Values estimated by a neural network (not simulated directly).

According to ML-r²SCAN+rVV10, SrBe2As2 (space group P-3m1, #164) (remark: without LO-TO splitting) has a maximum zone-center phonon frequency (no LO-TO splitting) of 478 cm^-1.
According to ML-DFT (r2SCAN), Hf6NiBi2Sb (space group P2/c, #13) (remark: without LO-TO splitting) has a maximum zone-center phonon frequency (no LO-TO splitting) of 228 cm^-1.
According to ML-r²SCAN+rVV10, boron thiophosphate (space group I222, #23) (remark: without LO-TO splitting) has a maximum zone-center phonon frequency (no LO-TO splitting) of 725 cm^-1.
At the ML-DFT (r2SCAN) level, Nb3N5 (space group Imm2) (remark: without LO-TO splitting) shows a maximum zone-center phonon frequency (no LO-TO splitting) of 864 cm^-1.
At the ML-DFT (r2SCAN) level, SrIn2ZrN4 (space group R3m, #160) (remark: without LO-TO splitting) shows a maximum zone-center phonon frequency (no LO-TO splitting) of 635 cm^-1.
According to ML-r²SCAN+rVV10, SrVSe3 (space group P21, #4) (remark: without LO-TO splitting) has a maximum zone-center phonon frequency (no LO-TO splitting) of 340 cm^-1.
At the ML-DFT (r2SCAN) level, LiSrAlF6 (space group P321) (remark: without LO-TO splitting) shows a maximum zone-center phonon frequency (no LO-TO splitting) of 657 cm^-1.
At the ML-r²SCAN+rVV10 level, Ca5P3F (space group I4/mcm) (remark: without LO-TO splitting) shows a maximum zone-center phonon frequency (no LO-TO splitting) of 394 cm^-1.
According to ML-DFT (r2SCAN), cobalt(II) metaphosphate (space group C2/c, #15) (remark: without LO-TO splitting) has a maximum zone-center phonon frequency (no LO-TO splitting) of 1279 cm^-1.
At the ML-DFT (r2SCAN) level, Pb4Zr3GeO12 (space group Pbcn, #60) (remark: without LO-TO splitting) shows a maximum zone-center phonon frequency (no LO-TO splitting) of 805 cm^-1.
At the ML-DFT (r2SCAN) level, C6H19N4O7P (space group P21, #4) (remark: without LO-TO splitting) shows a maximum zone-center phonon frequency (no LO-TO splitting) of 3540 cm^-1.
At the ML-DFT (r2SCAN) level, MgAl3SnN5 (space group C2221, #20) (remark: without LO-TO splitting) shows a maximum zone-center phonon frequency (no LO-TO splitting) of 775 cm^-1.